| Crystal | Symmetry | Case | Theory | Remark | Result |
|---|---|---|---|---|---|
| Sc(10-10)–1L InSe interface | - | - | ML-r²SCAN+rVV10 | - | W_ad (unrelaxed) 5.9 J/m2 |
| Zr2Te3W3S4 | Pm | - | ML-r²SCAN | - | average linear thermal expansion coefficient at 300 K 9 ×10⁻⁶ K⁻¹ |
| tin zinc gallium oxide glass (Sn₀.₇₃Zn₀.₁₉Ga₀.₀₈O₁.₇₇) | - | - | ML-r²SCAN+rVV10 | a learned potential made the glass | ΔE_f -1.7 eV/atom |
| MgPdGaSn | F-43m, No. 216 | - | ML-r²SCAN | - | heat of formation -0.3 eV/atom |
| TiPtGe | F-43m, No. 216 | arsenic replacing germanium (As_Ge), Δμ at the growth limit of lowest defect ΔH_f | ML-r²SCAN with HSE06 band edges | further charges may be stable | energy of defect formation with the Fermi level at the gap centre 0.1 eV |
| largely disordered Tl₃Ni/ZrO₂ interface, with 4.5 interfacial O atoms per nm² | - | - | ML-r²SCAN | a learned potential made the glass; this method failed a lab check | gate electrode EWF 4.7 eV |
| CuGe₂Sb₂ | I4₁/amd, No. 141 | - | ML-r²SCAN+rVV10 | - | estimated bandgap 0.0 eV |
| C₁₀H₁₂Se₄S | P2₁, No. 4 | - | ML-r²SCAN+rVV10 | - | estimated bandgap 2.1 eV |
| monolayer ZrSe3 on NbC(100) | - | - | ML-r²SCAN+rVV10 with HSE06 band edges | this method failed a lab check | electron injection barrier 0.4 eV |
| In0.3125Al0.6875Sb/AlP on ZnTe(001) | - | - | ML-HSE06 + SOC | this method failed a lab check | band offset VBM(In₀.₃₁₂₅Al₀.₆₈₇₅Sb) − VBM(AlP) 1.0 eV |
| MgO₂H₂(0001)/AgGaSe₂(103) interface | - | - | ML-r²SCAN+rVV10 | this method failed a lab check | interfacial work of separation 0.2 J/m2 |
| Ta-Sb-Ge-Se glass (20 at.% Sb, 8 at.% Ge and 6 at.% Se, balance Ta) | - | - | ML-r²SCAN+rVV10 | a learned potential made the glass | mass density (ρ) 13.1 g/cc |
| Ru(0001) on top of Al-terminated Ti₂AlN(0001) | - | - | ML-r²SCAN+rVV10 | this method failed a lab check | interfacial work of separation 4.8 J/m2 |
| KTlGeSeS2 | P-1 | - | ML-HSE06 | - | estimated bandgap 2.5 eV |
| Ti6RhAs2 | P-62m | - | ML-r²SCAN, quasi-harmonic to first order | - | direction-averaged linear expansion coefficient α_L(300 K) computed with the r2SCAN functional 9 ×10⁻⁶ K⁻¹ |
| Si-B-Ge-O glass (cation ratio Si:B:Ge = 78:18:4) | - | - | ML-r²SCAN | a learned potential made the glass | static relative permittivity 3.7 |